A fitted model's guesses for known or invented materials (not calculations):

## triclinic Sr24AlIr7O48 [P1]
ML-PBEsol+U results
electronic permittivity: 7.73

## orthorhombic SrCaZnS3 [Cmcm]
ML-hybrid DFT (HSE06) results
electronic permittivity: 4.63

## Ag3GaSe3 [R3c]
ML-DFT (r2SCAN) results
electronic permittivity: 8.5

## orthorhombic calcium magnesium silicide (CaMgSi) [C2221]
ML-hybrid DFT (HSE06) results
electronic permittivity: 16.4

## orthorhombic ZnBeS2 [Pmc21]
ML-DFT (r2SCAN) results
electronic permittivity: 5.16

## triclinic K3HgTe10Mo5 [P-1]
ML-hybrid DFT (HSE06) results
electronic permittivity: 10.4

## orthorhombic Ba7Zn7Ge7SeS29 [Cmce]
ML-hybrid DFT (HSE06) results
electronic permittivity: 4.99

## trigonal Sr4Bi2O9 [P-3c1]
ML-DFT (r2SCAN) results
electronic permittivity by r2SCAN: 3.98

## Ca3Ga2Si3O12 [Ia-3d]
ML-DFT (r2SCAN) results
electronic permittivity by r2SCAN: 3.21

## Al2Te2S [P21/c]
ML-DFT (r2SCAN) results
electronic permittivity by r2SCAN: 5.71

## monoclinic ZnV5(PO4)4 [C2/m]
ML-r2SCAN+U and HSE06 results
electronic permittivity: 3.31

## monoclinic BaCa3Nd4Al4O16 [Pc]
ML-DFT (r2SCAN) results
electronic permittivity: 3.98

## rhombohedral CaAuTiNbO6 [R3]
ML-DFT (r2SCAN) results
electronic permittivity by r2SCAN: 6.36

## triclinic LiC3N3H4Cl [P-1]
ML-hybrid DFT (HSE06) results
electronic permittivity: 2.60

## orthorhombic LuBO2Te [Cmc21]
ML-hybrid DFT (HSE06) results
electronic permittivity: 4.59

## orthorhombic MgV2Co3Sb3 [Imm2]
ML-DFT (r2SCAN) results
electronic permittivity by r2SCAN: 22.8

## Si2TeS3 [Cm]
ML-hybrid DFT (HSE06) results
electronic permittivity: 4.34

## trigonal SnTeS [P3m1]
ML-hybrid DFT (HSE06) results
electronic permittivity: 9.8

## hexagonal MgBe6Zn18Hg3Te28 [P63]
ML-DFT (r2SCAN) results
electronic permittivity by r2SCAN: 7.93

## monoclinic Sr2Fe(BS3)2 [C2/m]
ML-hybrid DFT (HSE06) results
electronic permittivity: 4.99

## monoclinic LaAg5S4 [C2/m]
ML-DFT (r2SCAN) results
electronic permittivity by r2SCAN: 8.2

## hexagonal strontium aluminate (SrAl2O4) [P6122]
ML-r2SCANh results
electronic permittivity: 2.68

## hexagonal Mg2Sn3O8 [P63mc]
ML-hybrid DFT (HSE06) results
electronic permittivity: 3.39

## tetragonal Cd4BeTe5 [I-4]
ML-r2SCAN and r2SCAN+rVV10 results
electronic permittivity: 7.50

## Li2Be8GaB2N9 [Pmmn]
ML-DFT (r2SCAN) results
electronic permittivity: 4.31

## SrGe3Se4 [Pm]
ML-r2SCAN and r2SCAN+rVV10 results
electronic permittivity: 12.4

## cubic Na6CaBr8 [Fm-3m]
ML-DFT (r2SCAN) results
electronic permittivity by r2SCAN: 2.69

## monoclinic Be3Hg3Se4SO [Cc]
ML-hybrid DFT (HSE06) results
electronic permittivity: 7.00

## orthorhombic Zn3CdCoS5 [Fddd]
ML-DFT (r2SCAN) results
electronic permittivity: 6.04

## tetragonal H2NiO4 [I41/a]
ML-hybrid DFT (HSE06) results
electronic permittivity: 4.18

## trigonal GaSiGeS [P3m1]
ML-hybrid DFT (HSE06) results
electronic permittivity: 8.4

## monoclinic Sr4TeSe3O16 [P21/m]
ML-DFT (r2SCAN) results
electronic permittivity by r2SCAN: 2.99